Q: What does an ML model of the study of a defect (r2SCAN+rVV10, against HSE06's band edges) give for Cu replacing S (CuS) in KAuS (Cmcm, orthorhombic) (remark: further charges may be stable)?
A: The ΔH_f of the defect at E_F = E_VBM + E_g/2 in its most favorable growth limit is 2.13 eV.

Task: estimate the ML-r2SCAN+rVV10 with HSE06 band edges result for Ho replacing La (Ho(La)) in LaVSe3S (P-1, triclinic) (optimal growth conditions for forming the defect) (remark: further charges may be stable).
Answer: energy of defect formation with the Fermi level at the gap centre 0.54 eV

Q: What does ML-r2SCAN+rVV10 with HSE06 band edges give for a Cd-on-Te antisite defect (CdTe) in ordered Mg0.5Cd0.5Te (I-42d, tetragonal) (optimal growth conditions for forming the defect) (remark: further charges may be stable)?
A: The energy of defect formation with the Fermi level at the gap centre is 2.56 eV.

Task: estimate the ML model of the study of a defect (r2SCAN, against HSE06's band edges, with one trapped carrier's self-interaction removed) result for Zn in an interstitial position (Zn(i)) in Cs2Lu2CdO9 (P21/m, monoclinic) (remark: further charges may be stable).
Answer: ΔH_f of the defect at E_F = E_VBM + E_g/2 in its most favorable growth limit 2.42 eV

Task: estimate the ML-r2SCAN with HSE06 band edges result for a S vacancy (VS) in LiAgSnS3 (Fdd2, orthorhombic) (optimal growth conditions for forming the defect) (remark: further charges may be stable).
Answer: energy of defect formation with the Fermi level at the gap centre 0.98 eV

Task: estimate the ML-r2SCAN with HSE06 band edges result for K replacing Ba (KBa) in Ba2InO3F (P4/nmm, tetragonal) (optimal growth conditions for forming the defect) (remark: further charges may be stable).
Answer: energy of defect formation with the Fermi level at the gap centre -0.18 eV

Q: What does ML-r2SCAN with HSE06 band edges give for W replacing Si (WSi) in Li2MgSi (P-43m, cubic) (optimal growth conditions for forming the defect) (remark: further charges may be stable)?
A: The energy of defect formation with the Fermi level at the gap centre is 3.18 eV.

Q: What does ML-r2SCAN with HSE06 band edges give for F replacing S (FS) in Rb12Zn17GeS24 (C2, monoclinic) (optimal growth conditions for forming the defect) (remark: further charges may be stable)?
A: The energy of defect formation with the Fermi level at the gap centre is 1.17 eV.

Task: estimate the ML-r2SCAN with HSE06 band edges result for W replacing Dy (WDy) in DyTm3O6 (Ibca, orthorhombic) (optimal growth conditions for forming the defect) (remark: further charges may be stable).
Answer: energy of defect formation with the Fermi level at the gap centre -0.07 eV

Q: What does an ML model of the study of a defect (r2SCAN, against HSE06's band edges) give for As on P's site in BeCdSn2P4 (I-4) (remark: further charges may be stable)?
A: The ΔH_f of the defect at E_F = E_VBM + E_g/2 in its most favorable growth limit is 0.11 eV.

Q: What does ML-r2SCAN with HSE06 band edges give for a native Sn interstitial (Sn(i)) in ordered Sn0.5Ge0.5O2 (Cmmm, orthorhombic) (optimal growth conditions for forming the defect) (remark: further charges may be stable)?
A: The energy of defect formation with the Fermi level at the gap centre is 1.72 eV.

Task: estimate the ML model of the study of a defect (r2SCAN, against HSE06's band edges) result for H in an interstitial position (H(i)) in AgCuMgSiTe4 (I-4, tetragonal) (remark: further charges may be stable).
Answer: ΔH_f of the defect at E_F = E_VBM + E_g/2 in its most favorable growth limit 1.59 eV

Q: What does ML-r2SCAN with HSE06 band edges give for Nb on Sn's site in SnPo3O8 (P-1) (in the growth that favours it most) (remark: further charges may be stable)?
A: The energy of defect formation with the Fermi level at the gap centre is 0.23 eV.

Q: What does ML-r2SCAN with HSE06 band edges give for Gd replacing Ca (GdCa) in Ca3Al2P4 (C2/c, monoclinic) (optimal growth conditions for forming the defect) (remark: further charges may be stable)?
A: The energy of defect formation with the Fermi level at the gap centre is 0.24 eV.

Task: estimate the ML model of the study of a defect (r2SCAN, against HSE06's band edges, with one trapped carrier's self-interaction removed) result for N replacing O (NO) in K2PbO2 (P-1, triclinic) (remark: further charges may be stable).
Answer: ΔH_f of the defect at E_F = E_VBM + E_g/2 in its most favorable growth limit 2.85 eV

Task: estimate the ML-r2SCAN with HSE06 band edges result for Rh replacing Si (RhSi) in Cu2MgSiSe4 (Pmn21, orthorhombic) (optimal growth conditions for forming the defect) (remark: further charges may be stable).
Answer: energy of defect formation with the Fermi level at the gap centre 2.11 eV

Task: estimate the ML-r2SCAN with HSE06 band edges result for Mg replacing Ga (MgGa) in AgGaGeS4 (I-4, tetragonal) (optimal growth conditions for forming the defect) (remark: further charges may be stable).
Answer: energy of defect formation with the Fermi level at the gap centre 0.30 eV

Task: estimate the ML-r2SCAN with HSE06 band edges result for a H vacancy (VH) in Si4HCl5O6 (I4mm, tetragonal) (optimal growth conditions for forming the defect) (remark: further charges may be stable).
Answer: energy of defect formation with the Fermi level at the gap centre 0.90 eV

Q: What does ML-r2SCAN with HSE06 band edges give for Sb replacing Sn (SbSn) in dolomite-type MgSn(BO3)2 (optimal growth conditions for forming the defect) (remark: further charges may be stable)?
A: The energy of defect formation with the Fermi level at the gap centre is -0.15 eV.

Task: estimate the ML-r2SCAN with HSE06 band edges result for Cl on O's site in C14H38N8NiO12 (P-1) (in the growth that favours it most) (remark: further charges may be stable).
Answer: energy of defect formation with the Fermi level at the gap centre 2.24 eV

Task: estimate the ML model of the study of a defect (r2SCAN, against HSE06's band edges, with one trapped carrier's self-interaction removed) result for Nb replacing Ti (NbTi) in ordered Ba0.25Sr0.75TiO3 (I4mm, tetragonal) (remark: further charges may be stable).
Answer: ΔH_f of the defect at E_F = E_VBM + E_g/2 in its most favorable growth limit -0.82 eV

Task: estimate the ML-r2SCAN with HSE06 band edges result for Mo replacing Ta (MoTa) in InTaO4 (P2/c, monoclinic) (optimal growth conditions for forming the defect) (remark: further charges may be stable).
Answer: energy of defect formation with the Fermi level at the gap centre -0.40 eV

Q: What does ML-r2SCAN+rVV10 with HSE06 band edges give for Pt on S's site in InSiS3 (C2/m) (in the growth that favours it most) (remark: further charges may be stable)?
A: The energy of defect formation with the Fermi level at the gap centre is 1.53 eV.

Task: estimate the ML-r2SCAN with HSE06 band edges result for a La-on-Ni antisite defect (LaNi) in La3NiScS7 (P63, hexagonal) (optimal growth conditions for forming the defect) (remark: further charges may be stable).
Answer: energy of defect formation with the Fermi level at the gap centre 2.01 eV